All results below come from a machine-learned surrogate that estimates what the named method would give; none is a calculation or measurement. Some random noise has been added.

Note that the ML-estimated HSE06 pair binding energy (energy of the isolated neutral defects minus that of the neutral pair) for a single N interstitial immediately neighbouring interstitial S in SiGe, ordered as zinc blende (the real alloy is random) is 1.14 eV.
System: Ni on the Ge sublattice and one Sr atom in place of a host Ge atom on neighbouring sites in SiGe (F-43m) (remark: all defects neutral); functional: ML-estimated HSE06; defect-defect binding energy: 0.8 eV.
In this work, the defect-pair binding energy (all species neutral, positive for attraction) for substitutional C on the Ge site as a nearest neighbour of a single W interstitial in SiGe, ordered as zinc blende (the real alloy is random) at the ML-estimated HSE06 level is 0.5 eV.
For a system consisting of an interstitial Ag atom next to the Re_Si substitutional defect in Si, the ML-estimated HSE06 complex binding energy (sum of the two neutral formation energies minus that of the neutral pair) is 2.6 eV.
For the interstitial detachment energy (cost of moving the added interstitial far from the cluster, all species neutral) for a vacant site bordered by three S in substitutional positions in silicon after capturing an interstitial Mn atom, the ML-estimated HSE06 value is 1.2 eV.
Property: pair dissociation energy (energy needed to split the neutral pair into isolated neutral defects); system: Nb substituting for Ge and the Br_Ge substitutional defect in adjacent positions in the germanium lattice; ML-estimated HSE06 value: about 2.1 eV.
Method: ML-estimated HSE06; property: total neutral-cluster binding energy; structure: a vacancy whose nearest neighbours include four Sb in germanium; value: about 5.9 eV.
The ML-estimated HSE06 data give the defect-pair binding energy (all species neutral, positive for attraction) for the nearest-neighbour configuration of a single Se atom replacing Si and Fe occupying one Ge site in SiGe, ordered as zinc blende (the real alloy is random) as 2.33 eV.
Modelling a vacancy whose nearest neighbours include one In and two S in silicon with ML-estimated HSE06, one finds that the total binding energy (neutral cluster relative to all its separate neutral parts, positive if bound) is about 7.2 eV.
Note on the nearest-neighbour pair of an interstitial Cr atom and Al occupying one Ge site in SiGe, ordered as zinc blende (the real alloy is random): association energy (energy released on pairing, with all species neutral) with ML-estimated HSE06 is 1.5 eV.
Note that the ML-estimated HSE06 total vacancy-dopant binding energy for the vacancy-centred As2Te2V cluster in silicon (remark: all defects neutral) is 9.2 eV.
The ML-estimated HSE06 functional places the pair binding energy (energy of the isolated neutral defects minus that of the neutral pair) for a single W atom replacing Si paired with Y on the Si sublattice at nearest-neighbour distance in SiGe, ordered as zinc blende (the real alloy is random) at 1.0 eV.
Within the ML-estimated HSE06 approximation, the defect-defect binding energy for the Pt_i defect adjacent to Ta at an interstitial site in SiGe (F-43m) (remark: all defects neutral) takes the value about 1.01 eV.
Q: What is the ML-estimated HSE06 pair stabilization energy (energy saved by combining two neutral defects into a neutral complex) for F on a host lattice site immediately neighbouring an extra Cu atom between lattice sites in Ge (Fd-3m)? A: 1.97 eV.
